{"compound": "ZnBe2Se2S", "space_group": "Imm2", "method": "ML-r²SCAN+D4", "E_f [eV per atom]": -0.97}
{"compound": "TiGa3 contact to AlGaSb2(001)", "method": "ML-r2SCAN", "interface energy per unit area [J/m2]": 1.08}
{"compound": "BeInPSe", "space_group": "R3m", "system": "V(Be), in the growth environment that most promotes this defect", "method": "ML-r²SCAN+rVV10 with HSE06 band edges", "remark": "further charges may be stable", "E_form (E_F at midgap) [eV]": 0.92}
{"compound": "film of CuAu(101) on CaSnO3(001)", "method": "ML-r²SCAN+rVV10 with HSE06 band edges", "electron barrier height [eV]": 1.07}
{"compound": "Li2Ac3La3Cr2Fe2O18", "space_group": "C2", "method": "ML-r²SCAN+U", "effective mass of a hole (m*_h) [m0]": 5.6}
{"compound": "Ti-Sc-Pt compound Ti5Sc4Pt", "space_group": "P4/mmm", "method": "ML-r2SCAN", "modulus of rigidity (G) [GPa]": 42.8}
{"compound": "amorphous Si58B20Cu15W7 oxide", "method": "ML-r²SCAN+rVV10", "remark": "a learned potential made the glass", "ρ [g/cm3]": 2.80}
{"compound": "hafnium ruthenium silicide HfRu8Si7", "space_group": "R3", "system": "(0001) facet", "method": "ML-r2SCAN", "surface energy per unit area [J/m2]": 2.31}